Estimated by a model fitted to DFT

ML-HSE06 gives a potassium-on-zirconium substitution paired with a beryllium-on-zirconium substitution in m-zirconium(IV) oxide a binding energy for (Be$_{\mathrm{Zr}}$–K$_{\mathrm{Zr}}$)$^{5-}$ formed from Be$_{\mathrm{Zr}}^{2-}$ + K$_{\mathrm{Zr}}^{3-}$ (isolated defects minus complex) of -0.13 eV.

estimated HSE06 gives a potassium interstitial paired with a cobalt interstitial in rutile titanium(IV) oxide a binding energy for (Co$_{\mathrm{i}}$–K$_{\mathrm{i}}$)$^{4+}$ formed from Co$_{\mathrm{i}}^{3+}$ + K$_{\mathrm{i}}^{+}$ (isolated defects minus complex) of 0.02 eV.

ML-predicted HSE06 gives an oxygen self-interstitial paired with a chlorine-on-oxygen substitution in α-aluminum(III) oxide (R-3c) a binding energy for Fermi energy at the valence band edge (isolated defects minus complex) of -0.02 eV.

ML-estimated HSE06 gives an oxygen vacancy paired with an yttrium-on-scandium substitution in cubic scandium sesquioxide a binding energy for neutral defects (isolated defects minus complex) of 0.1 eV.

surrogate HSE06 gives a copper interstitial paired with an indium-on-zinc substitution in wurtzite zinc monoxide (P6$_{3}$mc) a binding energy for Fermi energy at the valence band edge (isolated defects minus complex) of -1.1 eV.

ML-HSE06 gives a lanthanum-on-gallium substitution paired with a potassium-on-gallium substitution in zinc-blende gallium monoarsenide a binding energy for Fermi energy at mid-gap (isolated defects minus complex) of 0.08 eV.

ML-predicted HSE06 gives In on Zn's site next to interstitial S in zinc-blende ZnS (F-43m) a binding energy for neutral defects (isolated defects minus complex) of 0.64 eV.

ML-predicted HSE06 predicts that a vanadium interstitial paired with a potassium interstitial in quartz (silicon(IV) oxide) (P3$_{2}$21) has a binding energy for neutral defects (isolated defects minus complex) of 2.76 eV.

ML-predicted HSE06 predicts that Cl on C's site next to O on C's site in 4H-SiC (P63mc) has a binding energy for (Cl$_{\mathrm{C}}$–O$_{\mathrm{C}}$)$^{2+}$ formed from Cl$_{\mathrm{C}}^{+}$ + O$_{\mathrm{C}}^{+}$ (isolated defects minus complex) of 1.03 eV.

surrogate HSE06 predicts that a nickel interstitial paired with a vacancy in c-elemental silicon has a binding energy for (V$_{\mathrm{Si}}$–Ni$_{\mathrm{i}}$)$^{-}$ formed from V$_{\mathrm{Si}}^{-}$ + Ni$_{\mathrm{i}}^{0}$ (isolated defects minus complex) of 1.48 eV.

surrogate HSE06 gives a germanium-on-yttrium substitution paired with a carbon-on-oxygen substitution in bixbyite yttrium sesquioxide a binding energy for (C$_{\mathrm{O}}$–Ge$_{\mathrm{Y}}$)$^{3+}$ formed from C$_{\mathrm{O}}^{2+}$ + Ge$_{\mathrm{Y}}^{+}$ (isolated defects minus complex) of 2.62 eV.

estimated HSE06 predicts that F on O's site next to Nb on Mg's site in MgO (Fm-3m) has a binding energy for Fermi energy at the conduction band edge (isolated defects minus complex) of 0.67 eV.